To the reader: each result here is what a machine-learned model estimates the named functional would give, not a calculation or measurement. Some random noise has been added.

The segregation energy (dopant energy at the best interface site minus that inside the semiconductor) that ML-DFT-r2SCAN assigns to antimony on a host lattice site sitting between the a-Al₀.₆Ti₀.₄O₁.₇ film and the Si(001) surface (remark: an idealized interface; a learned potential made the glass) is about -0.5 eV.
Using ML-DFT-r2SCAN, we find that the best-site segregation energy for substitutional carbon on the Si site at the interface between Ru₂Si and SiGe(110) (remark: an idealized interface) is 0.8 eV.
The short answer is that the ML-DFT-r2SCAN segregation energy per atom (most stable interface position minus a position inside the semiconductor) for La₅Si₃ (relaxed from COD 1531377) on Si(001) with interstitial nickel at the interface (remark: an idealized interface) is -1.1 eV.
In the case of the Hf_i defect at the Si(110) face beneath a layer of TaGe₂ (remark: an idealized interface), the segregation energy (best interface site versus semiconductor bulk, negative values favour pile-up) from ML-DFT-r2SCAN is about -3.32 eV.
Note that the ML-DFT-r2SCAN energy of segregation (dopant at the optimal interface site minus dopant in the semiconductor) for a single lithium interstitial at the interface of Si(001) with an overlayer of a-Sc₀.₆La₀.₄O₁.₅ (remark: an idealized interface; a learned potential made the glass) is -2.11 eV.
At the ML-DFT-r2SCAN level, the dopant segregation energy (best interface site relative to the semiconductor interior, negative if the interface is preferred) for the aluminum-on-Ge substitution in the interfacial region of Y₅Ge₃ (Mn5Si3 type)/Ge(111) (remark: an idealized interface) is -0.7 eV.
ML-DFT-r2SCAN puts the interface segregation energy (lowest-energy interface site minus semiconductor bulk site) for a substitutional gallium atom at an interface site in the Hf₅Ge₃ (Mn5Si3 type)/Si(110) stack (remark: an idealized interface) at about -1.0 eV.
ML-DFT-r2SCAN puts the solute segregation energy (energy with the dopant at its preferred interface site less that with it in the semiconductor) for the Al_Ge substitutional defect where a-TiZrO₄ meets Ge(001) (remark: an idealized interface; a learned potential made the glass) at -1.7 eV.
Based on ML-DFT-r2SCAN, the segregation energy per atom (most stable interface position minus a position inside the semiconductor) for nitrogen substituting for Si located at the SiGe(110)/IrGe boundary (remark: an idealized interface) is estimated at about -1.3 eV.
ML-DFT-r2SCAN predicts the interfacial segregation energy (energy at the preferred interface site, taking the semiconductor interior as zero) for the nitrogen interstitial in the interfacial region of Hf₅Ge₃ (Mn5Si3 type)/Si(110) (remark: an idealized interface) to be -2.0 eV.
Property: segregation energy; system: a substitutional boron atom at the junction of Ru and Ge(111) (remark: an idealized interface); ML-DFT-r2SCAN value: -0.5 eV.
For the best-site segregation energy of substitutional tellurium on the Si site at the Si(001) face beneath a layer of a-TaYO₄ (remark: an idealized interface; a learned potential made the glass), ML-DFT-r2SCAN yields -1.3 eV.
The short answer is that the ML-DFT-r2SCAN segregation energy (minimum dopant energy over interface sites minus its energy within the semiconductor) for nickel at an interstitial site sitting between the WNi₄ film and the Si(110) surface (remark: an idealized interface) is -1.9 eV.
Q: What is the ML-DFT-r2SCAN dopant segregation energy for boron on a host lattice site at the boundary between Si(001) and a film of a-Ho₂Si₂O₇ (remark: an idealized interface; a learned potential made the glass)? A: 0.0 eV.
If ML-DFT-r2SCAN is used for NiSi on SiGe(110) with sulfur on a host lattice site at the interface (remark: an idealized interface), the resulting segregation energy (best interface site versus semiconductor bulk, negative values favour pile-up) is about -1.98 eV.
